These calculated values have been blurred a little, so none is exact

α-quartz silica, F–vacancy complex (F<sub>O</sub>–V<sub>O</sub>) by approximate HSE06 hybrid DFT (remark: F_O–v_O(+3) may not be converged) -> pairing energy (> 0 is attractive) for Fermi energy at the valence band edge -1.14 eV
corundum (alumina), C–Ga complex (C<sub>Al</sub>–Ga<sub>Al</sub>) by approximate HSE06 hybrid DFT -> pairing energy (> 0 is attractive) for neutral defects 0.31 eV
wurtzite gallium nitride [P6<sub>3</sub>mc, #186], Li incorporated on the Ga sublattice (Li<sub>Ga</sub>) by approximate HSE06 hybrid DFT -> (2-/-) double acceptor level above the valence band 1.49 eV
β-gallium oxide, Ti–Zn complex (Ti<sub>Ga</sub>–Zn<sub>Ga</sub>) by approximate HSE06 hybrid DFT -> acceptor ionization energy (-/0) 4.39 eV
4H-silicon carbide [P6<sub>3</sub>mc, #186], B–Ge complex (B<sub>C</sub>–Ge<sub>Si</sub>) by approximate HSE06 hybrid DFT -> pairing energy (> 0 is attractive) for Fermi energy at the valence band edge -0.33 eV
B3 aluminum arsenide, Si–vacancy complex (Si<sub>Al</sub>–V<sub>As</sub>) by approximate HSE06 hybrid DFT (remark: Si_Al–v_As can rearrange into a lower defect) -> pairing energy (> 0 is attractive) for neutral defects 1.55 eV
monoclinic HfO2 [P21/c], N on O's site next to interstitial Li by approximate HSE06 hybrid DFT -> pairing energy (> 0 is attractive) for N<sub>O</sub> (q = +2) + Li<sub>i</sub> (q = +1) -> (N<sub>O</sub>-Li<sub>i</sub>) (q = +3) -0.38 eV
zinc-blende GaAs [F-43m], Si on As's site next to a vacancy of Ga by approximate HSE06 hybrid DFT (remark: Si_As–v_Ga can rearrange into a lower defect; v_Ga can rearrange into a lower defect) -> pairing energy (> 0 is attractive) for Si<sub>As</sub> (q = -1) + V<sub>Ga</sub> (q = -2) -> (Si<sub>As</sub>-V<sub>Ga</sub>) (q = -3) -0.5 eV
ZB indium phosphide, O–P complex (O<sub>P</sub>–P<sub>In</sub>) by approximate HSE06 hybrid DFT -> pairing energy (> 0 is attractive) for O<sub>P</sub> (q = +1) + P<sub>In</sub> (q = 0) -> (O<sub>P</sub>-P<sub>In</sub>) (q = +1) 2 eV
m-zirconia, N–Sr complex (N<sub>O</sub>–Sr<sub>Zr</sub>) by approximate HSE06 hybrid DFT (remark: N_O–Sr_Zr(0) has rearranged away from the named sites; the host may rearrange around N_O–Sr_Zr(0); the host may rearrange around Sr_Zr(0)) -> pairing energy (> 0 is attractive) for neutral defects 2.57 eV
diamond cubic Si [Fd-3m], Bi on Si's site next to P on Si's site by approximate HSE06 hybrid DFT -> pairing energy (> 0 is attractive) for neutral defects 0.28 eV
InGaZnO<sub>4</sub> (IGZO) [P2/m, #10], Ge interstitial migration, ordered crystalline, q = +4 by approximate r2SCAN meta-GGA (remark: In r2SCAN a form with the displaced host atom further from the guest, or the host further rearranged, lies up to 0.9 eV below the lowest compact form) -> migration barrier along [0 1 0] 1.22 eV
diamond (carbon), P–Si complex (P<sub>C</sub>–Si<sub>C</sub>) by approximate HSE06 hybrid DFT (remark: the host may rearrange around P_C–Si_C(-3)) -> pairing energy (> 0 is attractive) for Fermi energy at the conduction band edge -0.65 eV
β-silicon nitride, Hf–O complex (Hf<sub>Si</sub>–O<sub>i</sub>) by approximate HSE06 hybrid DFT -> pairing energy (> 0 is attractive) for Hf<sub>Si</sub> (q = 0) + O<sub>i</sub> (q = 0) -> (Hf<sub>Si</sub>-O<sub>i</sub>) (q = 0) 1.13 eV
wurtzite aluminum nitride, Be–Hf complex (Be<sub>Al</sub>–Hf<sub>Al</sub>) by approximate HSE06 hybrid DFT (remark: at or just beyond a band edge in HSE06) -> (2-/-) double acceptor level above the valence band 6.35 eV
ordered Hf<sub>0.5</sub>Zr<sub>0.5</sub>O<sub>2</sub> [Pc, #7], C–Sc complex (C<sub>O</sub>–Sc<sub>Hf</sub>), alloy with ordered site occupancy by approximate HSE06 hybrid DFT (remark: the host may rearrange around C_O–Sc_Hf(+5); C_O–Sc_Hf(+5) may not be converged; the host may rearrange around C_O–Sc_Hf(+3)) -> (3+/5+) transition level above the valence band 2.89 eV